an a-In₀.₆Ta₀.₄O₁.₉/monolayer WS₂ stack was studied in ML-r²SCAN with hybrid band edges (remark: a learned potential made the glass; this method failed a lab check), where its electron barrier equals -0.15 eV.